# Values estimated by a neural network for known or invented materials

Q: What does ML-r²SCAN+rVV10 with HSE06 band edges give for a film of cubic Ir(100) on half-Heusler TmNiSb(100) (remark: this method failed a lab check; 4f levels left out)?
A: The n-type SBH is 0.33 eV.